# Predictions of a model fitted to DFT (not first-principles results)

ML-r2SCAN meta-GGA run on CuNaO2 in C2/m, at 300 K finished: monoisotopic lattice thermal conductivity = 18.8 W/m·K
ML-r2SCAN0 run on Be3GaGe2Os3 in Pm finished: electronic dielectric constant = 13.6
ML-r2SCAN meta-GGA run on O12Y4Zr3 in P-1 finished: average linear thermal expansion coefficient at 300 K = 7.1 10⁻⁶/K
ML-r2SCAN meta-GGA run on Cd3P2Se8 in P-3m1 finished: electron effective mass = 0.35 m₀
ML-r2SCAN+rVV10 run on non-crystalline 49.3Y2O3–50.7HfO2 (mol%) (remark: a learned potential made the glass) finished: per-atom formation energy = -3.77 eV per atom
ML-r2SCAN meta-GGA run on amorphous SiO2/HfO2 with an oxide layer of 75% Ca and 25% Pr (remark: a learned potential made the glass; this method failed a lab check; the HfO2 is largely crystalline) finished: threshold voltage shift = -0.824 V
ML-r2SCAN meta-GGA run on Cd4Ga4O16Pa2Sr in Pbca, O–Cd antisite pair, charge: 0 finished: formation energy of a pair of neighbouring anti-site defects = 5.19 eV
ML-r2SCAN meta-GGA run on As3B4P in Pmc21 finished: ε∞ (r2SCAN) = 9.3
ML-r2SCAN meta-GGA run on ZnO (0001) with a Zr2Ga overlayer finished: interfacial energy per unit area (γ_int) = -5.34 J/m^2
ML-r2SCAN meta-GGA run on Fe2HRh2 in Cmce, (110) surface finished: workfunction = 4.50 eV
ML-r2SCAN meta-GGA run on F6Fr2TlYb in Fm-3m finished: hole eff. mass = 3.00 m₀
ML-r2SCAN+rVV10 run on cubic ZnS (110)/monoclinic ScAl3N4 (010) [wurtzite (11-20)] interface (remark: this method failed a lab check) finished: interfacial work of separation = 0.99 J/m^2
ML-r2SCAN meta-GGA run on Sr2MgMoO6 in I4/m finished: bulk modulus K = 141 GPa
ML-r2SCAN+rVV10 with HSE06 band edges run on Fm-3m PbSe(111) on Fd-3m La2Hf2O7(110) finished: VBO (PbSe − La2Hf2O7) = 3.01 eV
ML-r2SCAN with HSE06's shift run on non-crystalline 70.1SiO2–25.3Al2O3–4.5B2O3 (mol%) (remark: a learned potential made the glass; this method failed a lab check) finished: predicted Tauc band gap = 6.55 eV
ML-r2SCAN with HSE06 band edges run on Ag8GeS6 in Pna21, S-site P, in the growth that favours it most (remark: further charges may be stable) finished: defect formation energy at mid-gap = 1.12 eV
ML-r2SCAN meta-GGA run on Co3MnSi4 in R3, (11-20) surface finished: surface energy σ = 2.07 J/m^2
ML-r2SCAN+rVV10 run on hexagonal TaB2 (0001)/orthorhombic AlGaN2 (010) [wurtzite (10-10)] interface (remark: this method failed a lab check) finished: interfacial work of separation = 3.48 J/m^2
ML-HSE06 hybrid DFT run on Bi2NO6Ti in P1 finished: electronic dielectric constant = 5.10
ML-r2SCAN meta-GGA run on ZnTe (110) with a LaTe overlayer finished: interfacial energy per unit area (γ_int) = -0.24 J/m^2
ML-HSE06 hybrid DFT run on TiZn2Ga4SiN8 in P21 finished: electronic dielectric constant = 5.37
ML-r2SCAN+rVV10 run on IrPt2Se3 in P-1 finished: ΔEf = -0.26 eV per atom
ML-r2SCAN meta-GGA run on FeNb3Se6 in Pnma, neutral Se vacancy, Se-rich finished: E_f = 3.06 eV
ML-r2SCAN+rVV10 run on Hg4SeS3 in P3121, neutral S vacancy, S-rich finished: E_f = 1.41 eV
ML-r2SCAN+rVV10 with HSE06 band edges run on Au(111) on LaOBr(001) (matlockite structure) finished: n-SBH = 2.13 eV
ML-HSE06 hybrid DFT run on BaKP in Pnma finished: predicted electronic band gap = 1.83 eV
ML-r2SCAN+U run on Li12Ga8Co2Cu2O23 in C2/m finished: ΔEf = -2.03 eV per atom
ML-r2SCAN with HSE06 band edges run on CrB on ZnO(0001) (remark: this method failed a lab check) finished: n-SBH = -0.41 eV
ML-HSE06 hybrid DFT run on SrCu(OH)4·H2O in P2/c finished: predicted electronic band gap = 4.31 eV
ML-HSE06 + spin-orbit coupling run on Al0.5Ga0.5As0.5625Sb0.4375–GaAs heterointerface (substrate: GaAs(110)) (remark: this method failed a lab check) finished: VBO (Al0.5Ga0.5As0.5625Sb0.4375 − GaAs) = 0.40 eV
ML-r2SCAN meta-GGA run on B18Mn11N2 in P4/mmm finished: shear modulus of elasticity = 199 GPa
ML-r2SCAN meta-GGA run on Al2C5Ga2Hf2 in Cmmm finished: shear modulus of elasticity = 128 GPa